Formula; Symmetry; System; Theory; Ionization potential [eV]
SrCuO2; R-3m; (10-14) surface; ML-r²SCAN+rVV10; 3.9
Ca2CuAlO3S; P4/nmm; (110) surface; ML-r2SCAN; 3.4
AuGa3(NO2)4(NO3)16; C2; (22-1) surface; ML-r²SCAN+rVV10; 7.9
ThS3; P21/m; (0 0 1) face; ML-r²SCAN+rVV10; 6.6
Ca2ZnSb2; Pbcn; (0 1 0) face; ML-r²SCAN+rVV10; 3.4
SrSc2S4; P21/m; (1 0 0) face; ML-r2SCAN; 5.1
LuSi2TiN5; Cmcm; (1 3 0) face; ML-r2SCAN; 4.6
YMnSiO5; C2/c; (1 0 0) face; ML-r2SCAN; 6.0
Rb2PtBr6; P-31m; (0001) face; ML-r²SCAN+rVV10; 6.4
In2HfGeTe6; P-3; (10-10) face; ML-r²SCAN+rVV10; 5.0
C8H40N4O16P4; P21/c; (1 1 1) face; ML-r2SCAN; 6.4
Ag2CdSiO2S2; C2; (1 0 0) face; ML-r²SCAN+rVV10; 5.4